Estimated by a model fitted to DFT

bixbyite In2O3 (Ia-3), nearest-neighbour pair of Zn occupying one In site and Te at a site normally held by O; estimated HSE06 (remark: shallow levels aren't counted); +5/+3 thermodynamic level below the CBM 1.5 eV
alpha-Al2O3 (R-3c), Cl on the O site paired with P replacing an O atom; ML-predicted HSE06 (remark: shallow levels aren't counted); transition level below conduction band (+1/0) 4.81 eV
2H-WS2 (P63/mmc), Br on S's site next to C on S's site; surrogate HSE06 (remark: shallow levels aren't counted); energy of the +1/0 transition below the conduction band bottom 1.44 eV
cubic InP (F-43m), Ga_In-C_i pair; ML-HSE06 (remark: shallow levels aren't counted); charge transition level (+1/0) below the conduction band minimum 0.73 eV
Hf0.5Zr0.5O2 in hafnia's polar orthorhombic form, with Hf and Zr in alternate (001) planes, 1NN complex of Al at a site normally held by Hf with a single Sr atom replacing Hf; surrogate HSE06 (remark: shallow levels aren't counted); transition level below conduction band (-1/-3) 3.73 eV
cubic GaAs, nearest-neighbour configuration of Si substituting for Ga and Fe on the Ga sublattice; estimated HSE06 (remark: shallow levels aren't counted); +1/0 transition level relative to the CBM (downward) 1.16 eV
zinc-blende CdTe, interstitial Cl in the first coordination shell of Li occupying one Cd site; ML-estimated HSE06 (remark: shallow levels aren't counted); energy of the 0/-2 transition below the conduction band bottom 0.54 eV